Estimates, from a fitted model

For each compound: ML-estimated rigidity modulus [gigapascals]; ML-estimated formation enthalpy [eV atom⁻¹]
PrInPd | 27 -0.84
DyTe2HO6 | 27 -1.85
nickel fluosilicate (NiSiF6) (P-1) | 42 -2.97
ZnRbH3 | 11 -0.24
PdGeV | 53 -0.39
Ti0.708Na0.177Cr0.112Se0.0018 | 34 0.07
Nb2P0.06As0.94C | 130 -0.74
Nb3AlC2 | 130 -0.63
Be2ZrO4 | 110 -3.39
VInNb | 73 -0.06
EuNaCl4 | 10 -2.35
In2SrEr2O7 | 69 -2.98
TaHoSr2S6 | 34 -1.97
InAl2NbSr4O11 | 73 -3.14
Fe3Si0.94P0.06 | 80 -0.23
FeMoHf | 71 -0.20
Sn2Ni2Zr | 46 -0.51
SrSi3IrO9 | 47 -2.73
scandium pyrogermanate (Sc2Ge2O7) | 66 -2.87
MgGeSb2 | 20 -0.16
Fe4AlNd | 48 -0.17
Cu2BaGe2O2 | 34 -1.18
NiCl2O8 | 19 -0.33
B2GeMo5 | 140 -0.36
Zn0.74Fe0.18Mg0.0768Ca0.0032Al2O4 | 100 -3.06
MnGeCu2 | 32 -0.07
MnPbP | 26 -0.23
Eu2O7Sb2 | 75 -2.54
Zn0.3In0.7As0.7Se0.3 | 28 -0.44
CrRbF4 | 30 -3.09
Cu2Nb | 74 -0.03
InNbTiC | 100 -0.63